Machine-learning estimates, not calculations

With ML-estimated DFT-HSE06, we obtain for interstitial Fe next to interstitial Ni in diamond cubic Si [Fd-3m] a binding energy (positive if they attract) (Fe_i(+1) + Ni_i(0) → Fe_i–Ni_i(+1)) of 0.18 eV.
With surrogate DFT-HSE06, we obtain for a substitutional Ti impurity at the Hf site adjacent to a substitutional P impurity at the Hf site (Ti_Hf–P_Hf) in baddeleyite-type hafnium(IV) oxide a binding energy (positive if they attract) (Fermi level at the host's own trapped hole's level) of 0.48 eV.
Calculations on the O self-interstitial adjacent to a substitutional Cl impurity at the O site (O_i–Cl_O) in corundum (aluminum(III) oxide) with estimated DFT-HSE06 yield a binding energy (positive if they attract) (Cl_O(+1) + O_i(+2) → Cl_O–O_i(+3)) of -0.02 eV.
Calculations on a substitutional Na impurity at the B site adjacent to a substitutional In impurity at the B site (Na_B–In_B) in zincblende boron nitride with ML-predicted DFT-HSE06 yield a binding energy (positive if they attract) (In_B(+1) + Na_B(+1) → In_B–Na_B(+2)) of 0.94 eV.
Calculations on a substitutional Li impurity at the Zn site adjacent to a substitutional Ge impurity at the Zn site (Li_Zn–Ge_Zn) in indium gallium zinc oxide (InGaZnO4) [P2/m] (ordered alloy) with ML-predicted DFT-HSE06 yield a binding energy (positive if they attract) (Fermi level at mid-gap) of 0.83 eV.
With ML-predicted DFT-HSE06, we obtain for H in an interstitial position adjacent to a substitutional Mo impurity at the In site (H_i–Mo_In) in ZB indium monophosphide (remark: shallow levels aren't counted) a transition level above valence band (+2/+1) of 0.69 eV.
With ML-estimated DFT-HSE06, we obtain for La on Ge's site next to interstitial C in diamond-cubic Ge [Fd-3m] a binding energy (positive if they attract) (Fermi level at mid-gap) of 0.91 eV.
With ML-DFT-HSE06, we obtain for a substitutional F impurity at the As site adjacent to a substitutional Be impurity at the Ga site (F_As–Be_Ga) in zincblende gallium monoarsenide a binding energy (positive if they attract) (Be_Ga(-1) + F_As(0) → Be_Ga–F_As(-1)) of 0.52 eV.
With ML-predicted DFT-HSE06, we obtain for H in an interstitial position adjacent to a substitutional Ti impurity at the Ce site (H_i–Ti_Ce) in cubic ceric oxide a binding energy (positive if they attract) (Ti_Ce(-1) + H_i(0) → Ti_Ce–H_i(-1)) of 0.69 eV.
With estimated DFT-HSE06, we obtain for a substitutional La impurity at the Si site adjacent to a substitutional I impurity at the N site (La_Si–I_N) in beta-trisilicon tetranitride a binding energy (positive if they attract) (Fermi level at the conduction band's bottom) of 0.07 eV.
With ML-predicted DFT-r2SCAN, we obtain for Pt migration by the interstitial mechanism in MgO [Fm-3m] (rock-salt, charge +2) a migration barrier of 1.21 eV.
Calculations on V_Cd-mediated Sn_Cd diffusion in zincblende cadmium(II) telluride (-2 charge state) with ML-estimated DFT-HSE06 yield a migration barrier of 1.4 eV.
Calculations on Be in an interstitial position adjacent to a Si monovacancy (Be_i–V_Si) in zincblende SiGe (ordered alloy) with ML-estimated DFT-HSE06 yield a binding energy (positive if they attract) (v_Si(0) + Be_i(0) → v_Si–Be_i(0)) of 2.12 eV.
Calculations on vanadium in an interstitial position adjacent to Fe in an interstitial position in cubic boron monoarsenide with ML-estimated DFT-HSE06 yield a binding energy (positive if they attract) (Fe_i(+1) + vanadium_i(+1) → Fe_i–vanadium_i(+2)) of 0.1 eV.
With ML-predicted DFT-HSE06, we obtain for interstitial As (As_i) diffusion in wurtzite beryllium monoxide (+1 charge state) a migration barrier of 1.37 eV.
With estimated DFT-HSE06, we obtain for a Ca monovacancy adjacent to a substitutional O impurity at the F site (V_Ca–O_F) in cubic calcium difluoride a binding energy (positive if they attract) (O_F(0) + v_Ca(-2) → O_F–v_Ca(-2)) of 0.32 eV.
With ML-estimated DFT-HSE06, we obtain for the Ga self-interstitial adjacent to Cu in an interstitial position (Ga_i–Cu_i) in wurtzite gallium mononitride [P63mc] a binding energy (positive if they attract) (Fermi level at mid-gap) of -0.04 eV.
Calculations on Cl on S's site next to Mg on W's site in 2H-WS2 [P63/mmc] with ML-DFT-HSE06 yield a binding energy (positive if they attract) (Fermi level at mid-gap) of 1.96 eV.
With surrogate DFT-HSE06, we obtain for a substitutional W impurity at the In site adjacent to a substitutional Be impurity at the In site (W_In–Be_In) in c-diindium trioxide a binding energy (positive if they attract) (between neutral defects) of 2.91 eV.
With surrogate DFT-HSE06, we obtain for Cu on Zn's site next to interstitial K in wurtzite ZnO [P63mc] a binding energy (positive if they attract) (Cu_Zn(0) + K_i(+1) + e⁻ → Cu_Zn–K_i(0)) of 0.87 eV.
Calculations on interstitial Zr (Zr_i) diffusion in zincblende gallium monophosphide (+4 charge state) with surrogate DFT-HSE06 yield a migration barrier of 2.33 eV.
Calculations on interstitial Ru (Ru_i) diffusion in diamond-cubic carbon (+2 charge state) with ML-predicted DFT-r2SCAN yield a migration barrier of 3.74 eV.
With ML-predicted DFT-HSE06, we obtain for a substitutional Sr impurity at the La site adjacent to a substitutional C impurity at the La site (Sr_La–C_La) in A-type lanthanum sesquioxide a binding energy (positive if they attract) (between neutral defects) of 4.68 eV.
Calculations on O on Ga's site next to interstitial vanadium (V, which isn't a vacancy) in β-Ga2O3 [C2/m] with ML-predicted DFT-HSE06 (remark: shallow levels aren't counted) yield a transition level above valence band (+3/+2) of 1.1 eV.